Estimates for ideal, clean interfaces

With estimated r2SCAN+rVV10, we obtain for a fcc Pt(111)/tetragonal AlGaAs<sub>2</sub>(112) [zincblende (110)] junction (remark: this method failed a lab check: work of separation) an ideal work of separation (W<sub>sep</sub>) of 2.66 J m-2. Calculations on Fm-3m Ir2P(110) on P63/mmc Pt2Si3(0001) with estimated r2SCAN+rVV10 yield an ideal work of separation (W<sub>sep</sub>) of 3.25 J m-2. With estimated r2SCAN+rVV10, we obtain for Cr(110) in contact with Cu<sub>2</sub>O(111) (remark: this method failed a lab check: a work of adhesion's change between two substrates) a separation work of 3.01 J m-2. Calculations on Cmc21 Si2N2O(100) on Pnma BaH2(100) with estimated r2SCAN+rVV10 yield an ideal work of separation (W<sub>sep</sub>) of 2.7 J m-2. With estimated r2SCAN+rVV10, we obtain for an orthorhombic CoB(001)/monoclinic Ta<sub>6</sub>S(10-1) junction an ideal work of separation (W<sub>sep</sub>) of 4.55 J m-2. With estimated r2SCAN+rVV10, we obtain for Fm-3m GeTe(100) on I-42d AgAlSe2(101) an ideal work of separation (W<sub>sep</sub>) of 0.42 J m-2. With estimated r2SCAN+rVV10, we obtain for a tetragonal FeNi(101)/tetragonal CuGaS<sub>2</sub>(101) junction (remark: this method failed a lab check: work of separation) an ideal work of separation (W<sub>sep</sub>) of 1.95 J m-2. Calculations on a tetragonal CuAl<sub>2</sub>(101)/cubic TiC(100) junction with estimated r2SCAN+rVV10 yield an ideal work of separation (W<sub>sep</sub>) of 2.4 J m-2.